Machine-learning estimates, not calculations

{"formula": "tungstenite (tungsten disulphide)", "sg": "P6_3/mmc", "case": "(P_W–Ta_W) defect complex", "xc": "surrogate DFT-HSE06", "pair binding energy for neutral pair from neutral constituents (isolated defects minus complex) [eV]": 0.03}
{"formula": "rhombohedral LAO", "case": "Bi_i diffusion, 5+ charge state", "xc": "estimated DFT-HSE06", "migration barrier [eV]": 3.17}
{"formula": "4H-SiC", "sg": "P63mc", "case": "vacancy of C next to interstitial Ni", "xc": "ML-predicted DFT-HSE06", "pair binding energy for neutral pair from neutral constituents (isolated defects minus complex) [eV]": 2.18}
{"formula": "zircon-type ZrSiO4", "case": "Ag_i diffusion, neutral charge state", "xc": "ML-predicted DFT-r2SCAN", "migration barrier [eV]": 0.07}
{"formula": "beta-Ga2O3", "sg": "C2/m", "case": "Al on Ga's site next to Fe on Ga's site", "xc": "ML-DFT-HSE06", "pair binding energy for (Al_Ga–Fe_Ga)⁰ formed from Al_Ga⁰ + Fe_Ga⁰ (isolated defects minus complex) [eV]": 0}
{"formula": "monoclinic hafnia", "case": "(Ba_Hf–Fe_Hf) defect complex", "xc": "ML-DFT-HSE06", "remark": "shallow levels aren't counted", "(0/-1) CTL above the VBM [eV]": 1.1}
{"formula": "θ-aluminum oxide", "case": "(Y_Al–Be_i) defect complex", "xc": "ML-predicted DFT-HSE06", "remark": "shallow levels aren't counted", "(+2/0) CTL above the VBM [eV]": 4.84}
{"formula": "α-quartz SiO2", "sg": "P3221", "case": "interstitial Li next to interstitial Na", "xc": "ML-DFT-HSE06", "pair binding energy for Fermi level at the conduction band minimum (isolated defects minus complex) [eV]": 0.17}
{"formula": "cubic yttria", "sg": "Ia-3", "case": "(W_Y–Be_i) defect complex", "xc": "estimated DFT-HSE06", "pair binding energy for (W_Y–Be_i)⁺⁴ formed from W_Y⁺² + Be_i⁺² (isolated defects minus complex) [eV]": -0.72}
{"formula": "diamond-cubic germanium", "case": "diffusion of Ge-site Cl via Ge vacancies, 1+ charge state", "xc": "surrogate DFT-r2SCAN", "migration barrier [eV]": 1.93}
{"formula": "BeO", "sg": "P63mc", "case": "W migration by the vacancy mechanism, wurtzite, on Be's site, paired with a vacancy of Be, charge 0", "xc": "ML-estimated DFT-r2SCAN", "migration barrier [eV]": 2.65}
{"formula": "zinc-blende gallium(III) arsenide", "sg": "F-43m", "case": "(Cd_Ga–F_As) defect complex", "xc": "estimated DFT-HSE06", "pair binding energy for (Cd_Ga–F_As)⁻¹ formed from Cd_Ga⁻¹ + F_As⁰ (isolated defects minus complex) [eV]": 0.81}
{"formula": "zinc-blende ZnS", "sg": "F-43m", "case": "(N_S–Cu_i) defect complex", "xc": "ML-DFT-HSE06", "remark": "shallow levels aren't counted", "(+1/0) CTL above the VBM [eV]": 0.84}
{"formula": "h-BN", "sg": "P63/mmc", "case": "interstitial Cl next to interstitial H", "xc": "ML-DFT-HSE06", "remark": "shallow levels aren't counted", "(+2/0) CTL above the VBM [eV]": 1.28}
{"formula": "monoclinic ZrO2", "sg": "P21/c", "case": "Cl on O's site next to Re on Zr's site", "xc": "estimated DFT-HSE06", "pair binding energy for (Cl_O–Re_Zr)⁺² formed from Cl_O⁺¹ + Re_Zr⁺¹ (isolated defects minus complex) [eV]": 0.02}
{"formula": "diamond cubic Si", "sg": "Fd-3m", "case": "Pt on Si's site next to interstitial N", "xc": "ML-predicted DFT-HSE06", "pair binding energy for (Pt_Si–N_i)⁻¹ formed from Pt_Si⁻¹ + N_i⁰ (isolated defects minus complex) [eV]": 1.62}